ML-r²SCAN predicts that Mn6Fe5Cu3Ni9Pt2 in #156 has an ωp of 4.58 eV.